# Values estimated by a neural network for known or invented materials

At the ML-r²SCAN+rVV10 and r²SCAN level, Ag2Bi2Ge3MnSiTe10 (P21) shows a strongest infrared line of 240 cm-1.
At the ML-r²SCAN level, Ba2Sr3Ti2Al2N8 (P-1) shows a strongest infrared line of 630 cm-1.
At the ML-r²SCAN and HSE06 level, IrO6SbSr (P312) shows a strongest infrared line of 466 cm-1.
At the ML-r²SCAN and HSE06 level, GaNaS2Se2 (C2) shows a strongest infrared line of 300 cm-1.
At the ML-r²SCAN level, CuO3Si (P4/mbm) shows a strongest infrared line of 944 cm-1.
According to ML-r²SCAN+rVV10 and r²SCAN, AgAlMg2Te4 (I-42m) has a strongest infrared line of 289 cm-1.
According to ML-r²SCAN, Ba4P2O (I4/mmm) has a strongest infrared line of 166 cm-1.
According to ML-r²SCAN, As7Ga8Sb (F-43m) has a strongest infrared line of 244 cm-1.
At the ML-PBEsol+U level, Ho5O12Re2 (C2/m) shows a strongest infrared line of 387 cm-1.
According to ML-r²SCAN, O26Sn15TlV3 (P-1) has a strongest infrared line of 478 cm-1.
According to ML-r²SCAN, B2HgSe4 (P-62c) has a strongest infrared line of 625 cm-1.
At the ML-r²SCAN+rVV10 and r²SCAN level, Cl6Cs2HoLi (Fm-3m) shows a strongest infrared line of 247 cm-1.
According to ML-r²SCAN, ClEuS4Te (P-1) has a strongest infrared line of 251 cm-1.
According to ML-r²SCAN, CrLaN3 (C2/c) has a strongest infrared line of 845 cm-1.
At the ML-r²SCAN+U and HSE06 level, BaCo2O8Sn2 (P21/c) shows a strongest infrared line of 511 cm-1.
At the ML-r²SCAN+U and HSE06 level, F6NiTi (R-3) shows a strongest infrared line of 554 cm-1.
At the ML-r²SCAN level, O9Te2W (P-1) shows a strongest infrared line of 654 cm-1.
At the ML-r²SCAN level, NaCaGdF6 (P3) shows a strongest infrared line of 242 cm-1.
According to ML-r²SCAN and HSE06, Mg3O37Pb3Pt6Te8 (Ama2) has a strongest infrared line of 556 cm-1.
According to ML-r²SCAN+U and HSE06, V2Fe2TeO7 (Cm) has a strongest infrared line of 626 cm-1.
According to ML-r²SCAN, AuBi2NaO4 (P-3m1) has a strongest infrared line of 265 cm-1.
According to ML-r²SCAN, Be3HgS4 (P-1) has a strongest infrared line of 531 cm-1.
At the ML-r²SCAN+rVV10 and r²SCAN level, AgLaSSrTe2 (Cmc21) shows a strongest infrared line of 173 cm-1.
At the ML-r²SCAN+rVV10 and r²SCAN level, GaSe3Si (P-31m) shows a strongest infrared line of 387 cm-1.